Q: What does ML-r2SCAN meta-GGA give for a dilute As solute in Zr (P63/mmc)?
A: The solution energy referenced to the solute's elemental chemical potential is -1.45 eV.